Compound & Method & Remark & Result \\
\hline
junction between Ba0.5Pb0.5SnO3 and SrHf0.5Ti0.5O3, (001) orientation, at the in-plane lattice constant of Sr0.5Pb0.5Hf0.5Sn0.5O3 & an ML model of a dielectric-dependent hybrid+SOC & this method failed a lab check & barrier height for holes going from Ba0.5Pb0.5SnO3 to SrHf0.5Ti0.5O3 0.10 eV \\
junction between Ca0.5Pb0.5Hf0.5Ti0.5O3 and Ba0.5Sr0.5Sn0.5Ti0.5O3, (001) orientation, at the in-plane lattice constant of PrScO3 & an ML model of a dielectric-dependent hybrid+SOC & this method failed a lab check & barrier height for holes going from Ca0.5Pb0.5Hf0.5Ti0.5O3 to Ba0.5Sr0.5Sn0.5Ti0.5O3 1.40 eV \\
junction between YGaO3 and SrHf0.25Ti0.75O3, (001) orientation, at the in-plane lattice constant of LaGaO3 & an ML model of a dielectric-dependent hybrid+SOC & this method failed a lab check & barrier height for holes going from YGaO3 to SrHf0.25Ti0.75O3 -0.11 eV \\
junction between PbHf0.75Ti0.25O3 and PbZr0.5Ti0.5O3, (001) orientation, at the in-plane lattice constant of BaSn0.5Ti0.5O3 & an ML model of a dielectric-dependent hybrid+SOC & this method failed a lab check & barrier height for holes going from PbHf0.75Ti0.25O3 to PbZr0.5Ti0.5O3 -0.04 eV \\
junction between KTaO3 and SrHf0.75Sn0.25O3, (001) orientation, at the in-plane lattice constant of PbGeO3 & an ML model of a dielectric-dependent hybrid+SOC & this method failed a lab check & barrier height for holes going from KTaO3 to SrHf0.75Sn0.25O3 0.16 eV \\
BaTiO3/Sr0.5Pb0.5ZrO3 on SrTiO3(001) & an ML model of a dielectric-dependent hybrid+SOC & this method failed a lab check & barrier height for holes going from BaTiO3 to Sr0.5Pb0.5ZrO3 -0.71 eV \\
KNbO3/LaGa0.5Sc0.5O3 on KNbO3(001) & an ML model of a dielectric-dependent hybrid+SOC & this method failed a lab check & barrier height for holes going from KNbO3 to LaGa0.5Sc0.5O3 0.12 eV \\
junction between PbSnO3 and SrTi0.25Ge0.75O3, (001) orientation, at the in-plane lattice constant of PrScO3 & an ML model of a dielectric-dependent hybrid+SOC & this method failed a lab check & barrier height for holes going from PbSnO3 to SrTi0.25Ge0.75O3 0.31 eV \\
SrZr0.75Hf0.25O3/K0.5Ag0.5Ta0.75Sb0.25O3 on BaSnO3(001) & an ML model of a dielectric-dependent hybrid+SOC & this method failed a lab check & barrier height for holes going from SrZr0.75Hf0.25O3 to K0.5Ag0.5Ta0.75Sb0.25O3 -0.49 eV \\
junction between NaSbO3 and SrHf0.25Sn0.75O3, (001) orientation, at the in-plane lattice constant of GdScO3 & an ML model of a dielectric-dependent hybrid+SOC & this method failed a lab check & barrier height for holes going from NaSbO3 to SrHf0.25Sn0.75O3 -0.07 eV \\
junction between β-Ga2O3 and β-Al1.5In0.5O3, (010) orientation, at the in-plane lattice constant of β-AlIn0.5Ga0.5O3 & an ML model of a dielectric-dependent hybrid+SOC & this method failed a lab check & barrier height for holes going from β-Ga2O3 to β-Al1.5In0.5O3 0.27 eV \\
SrHfO3/BaSnO3 on PrScO3(001) & an ML model of a dielectric-dependent hybrid+SOC & this method failed a lab check & barrier height for holes going from SrHfO3 to BaSnO3 0.14 eV \\
junction between LaLuO3 and LaAl0.5Sc0.5O3, (001) orientation, at the in-plane lattice constant of BaZr0.75Sn0.25O3 & an ML model of a dielectric-dependent hybrid+SOC & this method failed a lab check & barrier height for holes going from LaLuO3 to LaAl0.5Sc0.5O3 0.19 eV \\
junction between CaTiO3 and PbHf0.5Ti0.5O3, (001) orientation, at the in-plane lattice constant of Sr0.5Pb0.5Ti0.75Ge0.25O3 & an ML model of a dielectric-dependent hybrid+SOC & this method failed a lab check & barrier height for holes going from CaTiO3 to PbHf0.5Ti0.5O3 -1.00 eV \\
KTaO3/LaScO3 on NdScO3(001) & an ML model of a dielectric-dependent hybrid+SOC & this method failed a lab check & barrier height for holes going from KTaO3 to LaScO3 -0.02 eV \\
junction between β-Al1.25In0.25Ga0.5O3 and β-Al0.5Ga1.5O3, (010) orientation, at the in-plane lattice constant of β-Al2O3 & an ML model of a dielectric-dependent hybrid+SOC & this method failed a lab check & barrier height for holes going from β-Al1.25In0.25Ga0.5O3 to β-Al0.5Ga1.5O3 -0.18 eV \\